{"formula": "CLu3NS", "sg": "P-3m1, #164", "xc": "ML-DFT (r2SCAN)", "density of states at the Fermi level [per eV per atom]": 0.075}
{"formula": "Ga3RuSc2", "sg": "P63/mmc, #194", "xc": "ML-DFT (r2SCAN)", "density of states at the Fermi level [per eV per atom]": 0.473}
{"formula": "Ga3MgNi4", "sg": "R3, #146", "xc": "ML-DFT (r2SCAN)", "density of states at the Fermi level [per eV per atom]": 0.499}
{"formula": "FeCoPd6", "sg": "P4/mmm", "xc": "ML-DFT (r2SCAN)", "density of states at the Fermi level [per eV per atom]": 0.72}